Zn₂IrPt (P4/mmm, tetragonal); ML-r²SCAN; rms Fermi velocity 8.7 ×10⁵ m/s
Sr2InCu10Pd3 (Immm); ML-r²SCAN; rms Fermi velocity 5.81 ×10⁵ m/s
Ba₂MgBiPd₂Rh₄Pb₃ (Amm2, orthorhombic); ML-r²SCAN; rms Fermi velocity 3.88 ×10⁵ m/s
Sr6Zn5Ag (Ima2); ML-r²SCAN; rms Fermi velocity 4.10 ×10⁵ m/s
NbMoPt2 (P4/mmm); ML-r²SCAN; rms Fermi velocity 5.29 ×10⁵ m/s
Hf18Cd3Cu4Sb2 (P-6m2); ML-r²SCAN; rms Fermi velocity 2.76 ×10⁵ m/s
LaPd2InAl (I-4m2); ML-r²SCAN; rms Fermi velocity 5.82 ×10⁵ m/s
SrGa₆Ni₇Rh₄ (P4₂/mmc, tetragonal); ML-r²SCAN; rms Fermi velocity 3.01 ×10⁵ m/s
Ta2W3B6 (Cmmm); ML-r²SCAN; rms Fermi velocity 6.33 ×10⁵ m/s
TiPtPd₂ (P6₃mc, hexagonal); ML-r²SCAN; rms Fermi velocity 3.63 ×10⁵ m/s
YHfSi₂Rh₅ (P2/m, monoclinic); ML-r²SCAN; rms Fermi velocity 4.10 ×10⁵ m/s
SrPt₅Si₁₂ (C2/m, monoclinic); ML-r²SCAN; rms Fermi velocity 4.71 ×10⁵ m/s
Zr₂AuSn (P4/mmm, tetragonal); ML-r²SCAN; rms Fermi velocity 4.67 ×10⁵ m/s
Sc₃La₅ (P4mm, tetragonal); ML-r²SCAN; rms Fermi velocity 2.87 ×10⁵ m/s
YPt3Zn2 (Cmmm); ML-r²SCAN; rms Fermi velocity 7.48 ×10⁵ m/s
MnIn₅ (P6/mmm, hexagonal); ML-r²SCAN; rms Fermi velocity 7.17 ×10⁵ m/s
Y3Sc3SbAsS4 (P-3m1); ML-r²SCAN; rms Fermi velocity 5.06 ×10⁵ m/s
Sr₄MnCu₇As₈ (P4̄m2, tetragonal); ML-r²SCAN; rms Fermi velocity 6.81 ×10⁵ m/s
Ag₃As₂SnS₆ (C2/m, monoclinic); ML-r2SCAN+rVV10; rms Fermi velocity 4.35 ×10⁵ m/s
YPt2Ga3 (C2/m); ML-r²SCAN; rms Fermi velocity 5.61 ×10⁵ m/s
Ba₄LaPd₃O₁₂ (C2/m, monoclinic); ML-r²SCAN; rms Fermi velocity 0.788 ×10⁵ m/s
Sr₄Bi₃Br (Pm3̄m, cubic); ML-r2SCAN+rVV10; rms Fermi velocity 4.30 ×10⁵ m/s
MgRh₂Si (P4/mmm, tetragonal); ML-r²SCAN; rms Fermi velocity 6.28 ×10⁵ m/s
SrLaAuAl (F4̄3m, cubic); ML-r²SCAN; rms Fermi velocity 5.06 ×10⁵ m/s